Estimates from a network trained on simulations for known or invented materials:

When monolayer MoSe2 on RhTe2 is calculated with ML-r2SCAN+rVV10 with HSE06 band edges (remark: this method failed a lab check), the electron barrier is 1.0 eV.